Within ML-HSE06, Ce2Te3Se (space group Pc) is found to have an estimated band gap E_g of 0.00 eV. Within ML-PBEsol, Fe5VC6 (space group C2/m) is found to have an estimated band gap E_g of 0.00 eV. Within ML-r2SCAN, the (100) surface of Nb5CrMn4 (space group P4/mmm) is found to have a workfunction of 3.77 eV. Within ML-r²SCAN and r²SCAN+rVV10, Am3Cs5Si4B4S21 (space group Pnma, orthorhombic) is found to have an optical dielectric constant of 4.78. SrIr on top of amorphous HfO2 was studied in ML-r2SCAN (remark: a learned potential made the glass; this method failed a lab check), where its WF_eff equals 3.33 eV. Within ML-r2SCAN, V3Ti3N(110) surface (space group Fd-3m, cubic) is found to have a surface energy of 2.39 J/m2. a V3Ge contact to AlP(001) was studied in ML-r2SCAN, where its interface energy E_int equals 0.82 J/m2. Within ML-r²SCAN+rVV10 with HSE06 band edges, the Pd(111) (Fm-3m)/Li2ZrF6(10-10) (P-31m) contact (remark: this method failed a lab check) is found to have a Φ_Bn of 3.30 eV.